Surrogate-model predictions for possibly hypothetical materials (not simulated directly)

Within ML-r2SCAN, Sr2Nb2O7 (P21) is found to have a wavenumber of the most intense infrared band of 233 cm^-1. CrZrTeO<sub>6</sub> (P4<sub>2</sub>nm) was studied in ML-r2SCAN+U and HSE06, where its wavenumber of the most intense infrared band equals 470 cm^-1. Within ML-r2SCAN, Li<sub>2</sub>TiN<sub>2</sub> (lithium titanium nitride) (P4<sub>2</sub>/nmc) is found to have a wavenumber of the most intense infrared band of 607 cm^-1. Within ML-r2SCAN, Sc<sub>2</sub>Zr<sub>2</sub>O<sub>7</sub> (scandium zirconium oxide) (Fd-3m) is found to have a wavenumber of the most intense infrared band of 299 cm^-1.